Machine-learning estimates, not calculations

surrogate r2SCAN+rVV10 gives Fm-3m Co2MnSn(111) on P42/mnm MoO2(100) a work of separation of 2.3 J/m².
surrogate r2SCAN+rVV10 gives a Cu2ZnSnS4 (001)/cubic ZnS (100) stack a work of separation of 1.43 J/m².
surrogate r2SCAN+rVV10 predicts that an YZn (100)/MgI2 (01-11) stack (remark: this method failed a lab check: work of separation) has a work of separation of 0.92 J/m².
surrogate r2SCAN+rVV10 predicts that a MnAs (10-10)/PtGe2 (110) stack has a work of separation of 1.3 J/m².